Ag3Mn8Br24 in P2_12_12; ML-HSE06; predicted band gap 0.0 eV
AcCeO2 in R-3m; ML-r2SCAN; formation energy from the elements -3.0 eV atom⁻¹
Rb3Cu5Se2O12 in Pmmm; ML-r2SCAN+U; shear modulus μ 20 GPa
Rb12TeSe3Br4 in Pmma; ML-r2SCAN+rVV10; formation energy from the elements -1.5 eV atom⁻¹
Sr3Co(CN)3 in P63/m, O on N's site; ML-HSE06 (remark: further charges may be stable); (0/-1) acceptor level above the valence band 1.3 eV
Cd2SiO4 in Pbca; ML-r2SCAN (remark: without LO-TO splitting); highest Γ-point phonon frequency 974 cm^-1
Zn3Mg4 in P321; ML-r2SCAN; r2SCAN plasma frequency 6.1 eV
CaYO4B in Pnma, (101)-oriented surface; ML-r2SCAN; ionization potential (IP) 5.4 eV
glassy Ge30As17Te37Se16 (at.%); ML-r2SCAN with HSE06's shift (remark: a learned potential made the glass; this method failed a lab check); predicted optical gap E_opt from Tauc extrapolation 0.7 eV
ZrMgBr6 in P-31c, neutral point defect V_Br, Br-rich limit; ML-r2SCAN+rVV10; energy of formation 3.4 eV
Ca2ZrTiSi2O10 in P-1, Nb on Zr's site, in the growth that favours it most; ML-r2SCAN with HSE06 band edges (remark: further charges may be stable); formation energy for E_F in the middle of the band gap -0.7 eV
Al3GaTe6 in P1, (01-1)-oriented surface; ML-r2SCAN; ionization potential (IP) 5.5 eV
ZnHgSe2 in P-4m2, point defect Se_Zn; ML-DD-RSH-CAM (remark: further charges may be stable); (+1/0) donor level above the valence band 0.5 eV
Zn3H5F in P2/m; ML-r2SCAN; electron effective mass 0.5 mₑ
single-layer InSe contacted by Pd(111); ML-r2SCAN+rVV10; work of separation without relaxation 1.2 J/m^2
AlLa6K3Sb2Se15 in Pna2_1; ML-r2SCAN; m_h* 4 mₑ